Compound & Space group & System & Method & Oxygen adsorption energy calculated with the RPBE functional [eV] \\
\hline
Li4Ni3Mn3Nb2O16 & No. 1 & (001) facet & ML-RPBE & 2.6 \\